Surrogate-model predictions

formula  functional  remark  interfacial work of separation [J m⁻²]
YOF(0001) (R-3m)/SnTe(100) (Fm-3m) interface  estimated r2SCAN+rVV10  -  0.27
PtSb(10-10) (P63/mmc)/NbRh3(100) (Pm-3m) interface  estimated r2SCAN+rVV10  -  2.84
SrNbO3(100) (Pnma)/HgCdTe2(100) (P-4m2) [zincblende (110)] interface  estimated r2SCAN+rVV10  this method failed a lab check: work of separation  1.45
I4/mcm Hf2Si(101) on Pmn21 Cu2HgSiSe4(010)  estimated r2SCAN+rVV10  this method failed a lab check: work of separation  2.41
InS(100) (Pnnm)/CdGeAs2(100) (I-42d) interface  estimated r2SCAN+rVV10  -  0.37
Ag(111) (Fm-3m)/CuAl2(101) (I4/mcm) interface  estimated r2SCAN+rVV10  -  2.12
P63/mmc Sr(10-11) on I4/mcm Ta2B(001)  estimated r2SCAN+rVV10  -  2.11
P63/mmc Mg(0001) on I4/mmm Pt2Si(112)  estimated r2SCAN+rVV10  -  2.82
Ti2N(111) (P42/mnm)/Ag(110) (Fm-3m) interface  estimated r2SCAN+rVV10  -  2.55
Re(0001) coating on BeAl2O4(101)  estimated r2SCAN+rVV10  this method failed a lab check: a work of adhesion's change between two substrates  1.68
LuNiSb(110) (F-43m)/Ag2SiO3(011) (P212121) interface  estimated r2SCAN+rVV10  -  2.4
RuAs2(010) (Pnnm)/SrCN2(01-12) (R-3m) interface  estimated r2SCAN+rVV10  -  0.62
Ce(111) coating on CoSi2(110)  estimated r2SCAN+rVV10  this method has passed no lab check, and failed one on pairs that react  3.51
Ir(111) (Fm-3m)/ScSb(100) (Fm-3m) interface  estimated r2SCAN+rVV10  -  2.98
I4/mmm HfH2(101) on I41/a BaWO4(101)  estimated r2SCAN+rVV10  this method failed a lab check: work of separation  0.68
TlErS2(0001) (R-3m)/HfO2(111) (Fm-3m) interface  estimated r2SCAN+rVV10  -  0.22